# Machine-learning estimates for possibly hypothetical materials

ML-r²SCAN predicts that amorphous In98Ni2 oxide (remark: a learned potential made the glass) has a static dielectric constant of 16.0.
ML-r²SCAN predicts that tetragonal Zr₂TaGa in No. 123 has a shear modulus of 45.7 GPa.